{"compound": "BaGeF6 (barium fluorogermanate)", "space_group": "R-3, no. 148", "method": "ML-hybrid DFT (HSE06)", "estimated E_g (with SOC) [eV]": 8.7}